Estimates, from a fitted model

For each compound: ML-estimated thermal conductivity κ [W/(cm K)]; ML-estimated bulk modulus [GPa]; ML-estimated enthalpy of formation [eV/atom]; ML-estimated melting temperature [K]; ML-estimated Vickers hardness [gigapascals]
Cd₀.₀₅Mn₀.₉₅As, 0.066 40.2 -0.30 1201 3.10
ordered Mg₁.₈Zn₁.₂P₂, 0.0314 65 -0.66 1579 3.76
Ca₂.₉₅₈Mn₀.₀₀₃Fe₀.₀₉₉Al₁.₉₄Si₂.₉₄Ge₀.₀₆S₁₂, 0.0166 55 -1.5 1303 3.76
Mg3Al1.99In0.01Si3O12, 0.0413 170 -3.3 1922 14.4
Ba2Mn(VO4)2, 0.0177 72 -2.8 1568 4.28
NaPmGaBO₅, 0.0230 114 -2.9 1533 7.5
Sr₂InO₃Cl, 0.0276 85 -2.7 1787 3.40
MgP₂, 0.072 51 -0.53 1277 5.01
BAu₂N₃, 0.125 58 0.25 935 5.9
Rb₃Sb₂Cl₃F₆, 0.0065 17.0 -2.3 672 0.80
AlGeTe₃, 0.0105 34.0 -0.34 905 1.74
NaBiSeO, 0.0092 49.1 -1.1 1071 1.27
K2NbAgSe4, 0.0079 17.9 -1.0 992 1.07
Ba₂Ru(AsO₄)₂·2H₂O, 0.0165 53 -1.8 1097 3.68
KFe₁.₈₇Co₀.₁₃As₂, 0.0272 42.0 -0.37 1263 3.50
Zn₀.₉₇Ni₀.₀₃S, 0.111 76 -1.0 1824 2.22
La5Y3Cr2Se15, 0.0081 72 -1.9 1671 2.73
magnesium germanium diphosphide, 0.215 71 -0.41 1318 8.0
TbAgBr₄, 0.00462 23.3 -1.6 802 0.60
MgGe₇, 0.156 66 -0.02 704 4.29
SmSbSe₂O, 0.0146 62 -1.7 1320 2.14
BiSCoCl₂, 0.0097 37.7 -0.74 862 1.54
La3BN4, 0.0310 124 -1.5 1964 8.5
Ba₂.₂Ca₀.₈SrMg₂Te₂O₁₂, 0.0221 124 -2.6 1886 8.4